Machine-learning estimates, not calculations

Task: estimate the ML-r2SCAN+rVV10 result for the Li(110)/NiSi₂(111) interface.
Answer: ideal work of separation 2.23 J/m²

Q: What does ML-r2SCAN+rVV10 give for P42/nmc Nb4O5(201) on P-6m2 ZrTe(11-20)?
A: The ideal work of separation is 1.77 J/m².

Task: estimate the ML-r2SCAN+rVV10 result for the MgGeP₂(001)/BaZnF₄(110) interface.
Answer: ideal work of separation 1.26 J/m²

Task: estimate the ML-r2SCAN+rVV10 result for P4/nmm ZrS(001) on Cmc21 Bi2GeO5(100) (remark: this method failed a lab check: work of separation).
Answer: ideal work of separation 1.29 J/m²

Task: estimate the ML-r2SCAN+rVV10 result for Pnma IrGe(001) on I4/mcm Ni2B(211).
Answer: ideal work of separation 3.48 J/m²

Q: What does ML-r2SCAN+rVV10 give for the KBr(100)/Bi₄Si₃O₁₂(100) interface?
A: The ideal work of separation is 0.51 J/m².

Task: estimate the ML-r2SCAN+rVV10 result for the Li₃NbO₄(100)/NdOCl(001) interface.
Answer: ideal work of separation 0.33 J/m²

Q: What does ML-r2SCAN+rVV10 give for the Ru(0001)/LiGa(100) interface?
A: The ideal work of separation is 2.96 J/m².

Q: What does ML-r2SCAN+rVV10 give for the VNi₃(101)/Au(111) interface?
A: The ideal work of separation is 3.64 J/m².

Task: estimate the ML-r2SCAN+rVV10 result for Fm-3m Rh(111) on I4/m Nb21S8(110).
Answer: ideal work of separation 5.22 J/m²

Task: estimate the ML-r2SCAN+rVV10 result for the BiGaO₃(001)/triclinic HfZrO₄(001) [baddeleyite (001)] interface.
Answer: ideal work of separation 2.15 J/m²

Task: estimate the ML-r2SCAN+rVV10 result for the GaAs(110)/CsPbF₃(110) interface.
Answer: ideal work of separation 0.51 J/m²